# ML estimates for real and hypothetical materials

ML-r2SCAN run on Co with Br in solid solution (800 K) finished: ΔG_seg at grain boundaries = -1.19 eV